Surrogate-model predictions

ZrRh₃(100) on CaAg(010) | ML-predicted r2SCAN+rVV10 | work of separation 2.69 J/m²
RuB₂(100) on GaAs(111)A | ML-predicted r2SCAN+rVV10 (remark: this method failed a lab check: work of separation) | work of separation 1.59 J/m²
Pm-3m FeCo(110) on P63/mmc Nb2GaC(0001) | ML-predicted r2SCAN+rVV10 | work of separation 5.11 J/m²
MoSi₂(001) on CuAl(10-1) | ML-predicted r2SCAN+rVV10 | work of separation 2.67 J/m²